Machine-learning estimates, not calculations

Calculations on the Cmcm ZrSi (111)/P4mm PbTiO3 (210) interface with estimated r²SCAN+rVV10 (remark: this method failed a lab check: work of separation) yield an ideal work of separation (W_sep) of 1.64 J/m².
Calculations on the Pnma Ni3B (010)/I4/mmm MoSi2 (110) interface with estimated r²SCAN+rVV10 yield an ideal work of separation (W_sep) of 4.87 J/m².
With estimated r²SCAN+rVV10, we obtain for the Pnma YF3 (010)/Fm-3m CaF2 (110) interface an ideal work of separation (W_sep) of 0.54 J/m².
With estimated r²SCAN+rVV10, we obtain for Pd (001) on a KMgF3 (110) (cubic perovskite type) substrate (remark: this method failed a lab check: a work of adhesion's change between two substrates) a separation work of 0.59 J/m².
Calculations on the R-3m PdCoO2 (01-12)/I41/amd Sn (110) interface with estimated r²SCAN+rVV10 yield an ideal work of separation (W_sep) of 1.56 J/m².
Calculations on the Pnma YScO3 (001)/Fm-3m AgBr (100) interface with estimated r²SCAN+rVV10 yield an ideal work of separation (W_sep) of 0.78 J/m².
With estimated r²SCAN+rVV10, we obtain for the Cmcm InVO4 (010)/P-3m1 Mg3Sb2 (10-11) interface an ideal work of separation (W_sep) of 0.92 J/m².
With estimated r²SCAN+rVV10, we obtain for the Pnnm RuSb2 (010)/F-43m YNiSb (110) interface an ideal work of separation (W_sep) of 1.49 J/m².
Calculations on Fddd TiSi2(010) on Pnma IrGe(101) with estimated r²SCAN+rVV10 yield an ideal work of separation (W_sep) of 3.25 J/m².
Calculations on the Fm-3m Co (111)/Cmcm InI (001) interface with estimated r²SCAN+rVV10 (remark: this method failed a lab check: work of separation) yield an ideal work of separation (W_sep) of 1.15 J/m².
Calculations on P63/mmc Zr(10-10) on Pm-3m SrHg(100) with estimated r²SCAN+rVV10 yield an ideal work of separation (W_sep) of 2.23 J/m².
With estimated r²SCAN+rVV10, we obtain for the I4/mmm TaNi2 (001)/F-43m GaAs (100) interface (remark: this method failed a lab check: work of separation) an ideal work of separation (W_sep) of 2.96 J/m².
Calculations on the Pm-3m Ca3SnO (110)/I-42d CuInSe2 (110) interface with estimated r²SCAN+rVV10 yield an ideal work of separation (W_sep) of 1.31 J/m².
With estimated r²SCAN+rVV10, we obtain for the Pm-3m MgPd (110)/P4/mmm TiAl (101) interface an ideal work of separation (W_sep) of 2.79 J/m².
With estimated r²SCAN+rVV10, we obtain for Im-3m Mo(110) on P6/mmm LaCu2(10-11) an ideal work of separation (W_sep) of 3.12 J/m².
Calculations on the Fm-3m TiC (100)/P-3m1 Ag2F (01-11) interface with estimated r²SCAN+rVV10 yield an ideal work of separation (W_sep) of 1.87 J/m².
With estimated r²SCAN+rVV10, we obtain for Cu3Au(111) on V-ended V2AlC(0001) (211 MAX structure) (remark: this method has passed no lab check, and failed one on pairs that react) a separation work of 4.08 J/m².
With estimated r²SCAN+rVV10, we obtain for Fm-3m ZrN(100) on Pm-3m ZrRu(111) an ideal work of separation (W_sep) of 3.06 J/m².
With estimated r²SCAN+rVV10, we obtain for C2/m Nb2Se(100) on P4/nmm LiOH(001) (remark: this method failed a lab check: work of separation) an ideal work of separation (W_sep) of 0.44 J/m².
With estimated r²SCAN+rVV10, we obtain for the P-3m1 Ta2C (10-10)/Pmc21 AlInN2 (100) [wurtzite (11-20)] interface (remark: this method failed a lab check: work of separation) an ideal work of separation (W_sep) of 3.92 J/m².
Calculations on the P3112 V6C5 (0001)/P-31c Ti3O (0001) interface with estimated r²SCAN+rVV10 yield an ideal work of separation (W_sep) of 6.47 J/m².
Calculations on the Fm-3m Au (111)/P63/mmc TiSe (10-10) interface with estimated r²SCAN+rVV10 yield an ideal work of separation (W_sep) of 1.18 J/m².
Calculations on the Fm-3m PtIn2 (111)/P63/mmc Be (0001) interface with estimated r²SCAN+rVV10 yield an ideal work of separation (W_sep) of 1.67 J/m².
With estimated r²SCAN+rVV10, we obtain for the P-6m2 MoP (0001)/Pm-3m ScAl3 (111) interface an ideal work of separation (W_sep) of 4.2 J/m².
With estimated r²SCAN+rVV10, we obtain for the P63/mmc Cr2AlC (0001)/P-6m2 WC (10-11) interface an ideal work of separation (W_sep) of 5.26 J/m².
With estimated r²SCAN+rVV10, we obtain for the I41md NbAs (103)/C2/c Nb2O5 (001) interface (remark: this method failed a lab check: work of separation) an ideal work of separation (W_sep) of 0.6 J/m².
With estimated r²SCAN+rVV10, we obtain for V (110) on a KCl (110) (rock salt type) substrate (remark: this method failed a lab check: a work of adhesion's change between two substrates) a separation work of 0.61 J/m².
With estimated r²SCAN+rVV10, we obtain for the C2/m NbAs2 (001)/I4/mmm In (001) interface an ideal work of separation (W_sep) of 1.85 J/m².
Calculations on the Fm-3m Cu (110)/P63/mmc Na3As (10-10) interface with estimated r²SCAN+rVV10 (remark: this method failed a lab check: work of separation) yield an ideal work of separation (W_sep) of 1.07 J/m².
With estimated r²SCAN+rVV10, we obtain for the Im-3m Nb (111)/R-3 CaSnO3 (01-12) interface (remark: this method failed a lab check: work of separation) an ideal work of separation (W_sep) of 2.69 J/m².
Calculations on the Pnma MgB4 (001)/Cmcm BaPdS2 (010) interface with estimated r²SCAN+rVV10 yield an ideal work of separation (W_sep) of 1.25 J/m².
With estimated r²SCAN+rVV10, we obtain for the P4/mmm FePd (101)/R-3m RbYS2 (10-14) interface (remark: this method failed a lab check: work of separation) an ideal work of separation (W_sep) of 1.02 J/m².